β-Al0.25In0.25Ga1.5O3/β-Al0.75Ga1.25O3 on β-AlGaO3(−201) by an ML model of a dielectric-dependent hybrid+SOC (remark: this method failed a lab check) -> electron barrier from the first layer into the second 0.6 eV
PbTiO$_{3}$/AgTaO$_{3}$, (001) orientation, at the in-plane lattice constant of PrScO$_{3}$ by an ML model of a dielectric-dependent hybrid+SOC (remark: this method failed a lab check) -> electron barrier from the first layer into the second 0.4 eV
β-Ga$_{1.5}$In$_{0.5}$O$_{3}$/β-AlGa$_{0.5}$In$_{0.5}$O$_{3}$, (010) orientation, at the in-plane lattice constant of β-Al$_{0.25}$In$_{0.5}$Ga$_{1.25}$O$_{3}$ by an ML model of a dielectric-dependent hybrid+SOC (remark: this method failed a lab check) -> electron barrier from the first layer into the second 0.5 eV
β-Al$_{0.75}$In$_{0.5}$Ga$_{0.75}$O$_{3}$/β-Ga$_{1.75}$Al$_{0.25}$O$_{3}$, (010) orientation, at the in-plane lattice constant of β-Al$_{0.75}$Ga$_{1.25}$O$_{3}$ by an ML model of a dielectric-dependent hybrid+SOC (remark: this method failed a lab check) -> electron barrier from the first layer into the second 0.4 eV
CaTi$_{0.5}$Hf$_{0.5}$O$_{3}$/AgNbO$_{3}$, (001) orientation, at the in-plane lattice constant of SrTiO$_{3}$ by an ML model of a dielectric-dependent hybrid+SOC (remark: this method failed a lab check) -> electron barrier from the first layer into the second -1.7 eV
K0.5Na0.5TaO3/KTaO3 on La0.5Bi0.5Al0.5Sc0.5O3(001) by an ML model of a dielectric-dependent hybrid+SOC (remark: this method failed a lab check) -> electron barrier from the first layer into the second -0.2 eV
β-In0.5Ga1.5O3/β-Al1.5In0.25Ga0.25O3 on β-In0.5Ga1.5O3(001) by an ML model of a dielectric-dependent hybrid+SOC (remark: this method failed a lab check) -> electron barrier from the first layer into the second 1.0 eV
KSbO3/PbTiO3 on Sr0.5Ca0.5TiO3(001) by an ML model of a dielectric-dependent hybrid+SOC (remark: this method failed a lab check) -> electron barrier from the first layer into the second 2.3 eV
PbZrO3/SrHfO3 on SrTiO3(001) by an ML model of a dielectric-dependent hybrid+SOC (remark: this method failed a lab check) -> electron barrier from the first layer into the second 1.8 eV
KTaO$_{3}$/Pb$_{0.5}$Ca$_{0.5}$HfO$_{3}$, (001) orientation, at the in-plane lattice constant of LSAT by an ML model of a dielectric-dependent hybrid+SOC (remark: this method failed a lab check) -> electron barrier from the first layer into the second 1.8 eV
KNb$_{0.5}$Ta$_{0.5}$O$_{3}$/CaTi$_{0.5}$Zr$_{0.5}$O$_{3}$, (001) orientation, at the in-plane lattice constant of GdScO$_{3}$ by an ML model of a dielectric-dependent hybrid+SOC (remark: this method failed a lab check) -> electron barrier from the first layer into the second 1.3 eV
Ba0.5Pb0.5TiO3/Ba0.5Sr0.5Hf0.25Ti0.75O3 on SrHf0.5Ti0.5O3(001) by an ML model of a dielectric-dependent hybrid+SOC (remark: this method failed a lab check) -> electron barrier from the first layer into the second 0.2 eV
LaLuO$_{3}$/LaY$_{0.25}$Sc$_{0.75}$O$_{3}$, (001) orientation, at the in-plane lattice constant of NdScO$_{3}$ by an ML model of a dielectric-dependent hybrid+SOC (remark: this method failed a lab check) -> electron barrier from the first layer into the second -0.6 eV
SrSnO3/Sr0.5Ca0.5ZrO3 on BaSnO3(001) by an ML model of a dielectric-dependent hybrid+SOC (remark: this method failed a lab check) -> electron barrier from the first layer into the second 2.0 eV
NaSbO$_{3}$/PbGe$_{0.75}$Zr$_{0.25}$O$_{3}$, (001) orientation, at the in-plane lattice constant of NaTaO$_{3}$ by an ML model of a dielectric-dependent hybrid+SOC (remark: this method failed a lab check) -> electron barrier from the first layer into the second 1.3 eV
Ba$_{0.5}$Sr$_{0.5}$Zr$_{0.25}$Ti$_{0.75}$O$_{3}$/Sr$_{0.5}$Ba$_{0.5}$TiO$_{3}$, (001) orientation, at the in-plane lattice constant of SrTiO$_{3}$ by an ML model of a dielectric-dependent hybrid+SOC (remark: this method failed a lab check) -> electron barrier from the first layer into the second 0.0 eV
β-Ga$_{0.75}$Al$_{1.25}$O$_{3}$/β-In$_{0.5}$Al$_{0.5}$GaO$_{3}$, (010) orientation, at the in-plane lattice constant of β-In$_{0.25}$Ga$_{1.75}$O$_{3}$ by an ML model of a dielectric-dependent hybrid+SOC (remark: this method failed a lab check) -> electron barrier from the first layer into the second -1.3 eV
PbSnO$_{3}$/LaScO$_{3}$, (001) orientation, at the in-plane lattice constant of SrZrO$_{3}$ by an ML model of a dielectric-dependent hybrid+SOC (remark: this method failed a lab check) -> electron barrier from the first layer into the second 2.6 eV
PbTiO$_{3}$/AgNbO$_{3}$, (001) orientation, at the in-plane lattice constant of Ba$_{0.5}$Pb$_{0.5}$TiO$_{3}$ by an ML model of a dielectric-dependent hybrid+SOC (remark: this method failed a lab check) -> electron barrier from the first layer into the second -0.4 eV
La$_{0.5}$Y$_{0.5}$Al$_{0.25}$Ga$_{0.75}$O$_{3}$/SrTi$_{0.75}$Zr$_{0.25}$O$_{3}$, (001) orientation, at the in-plane lattice constant of LaGaO$_{3}$ by an ML model of a dielectric-dependent hybrid+SOC (remark: this method failed a lab check) -> electron barrier from the first layer into the second -2.4 eV
β-Ga$_{1.75}$In$_{0.25}$O$_{3}$/β-Ga$_{0.5}$Al$_{1.5}$O$_{3}$, ($\bar{2}$01) orientation, at the in-plane lattice constant of β-Al$_{0.25}$Ga$_{1.75}$O$_{3}$ by an ML model of a dielectric-dependent hybrid+SOC (remark: this method failed a lab check) -> electron barrier from the first layer into the second 1.3 eV
β-In$_{0.25}$Al$_{0.75}$GaO$_{3}$/β-Ga$_{0.5}$Al$_{1.5}$O$_{3}$, (010) orientation, at the in-plane lattice constant of β-Al$_{0.75}$Ga$_{1.25}$O$_{3}$ by an ML model of a dielectric-dependent hybrid+SOC (remark: this method failed a lab check) -> electron barrier from the first layer into the second 1.1 eV
BiScO$_{3}$/Sr$_{0.5}$Ba$_{0.5}$TiO$_{3}$, (001) orientation, at the in-plane lattice constant of Ba$_{0.5}$Pb$_{0.5}$Hf$_{0.5}$Ti$_{0.5}$O$_{3}$ by an ML model of a dielectric-dependent hybrid+SOC (remark: this method failed a lab check) -> electron barrier from the first layer into the second -0.7 eV
SrSn0.25Ti0.75O3/SrTiO3 on CaHfO3(001) by an ML model of a dielectric-dependent hybrid+SOC (remark: this method failed a lab check) -> electron barrier from the first layer into the second -0.1 eV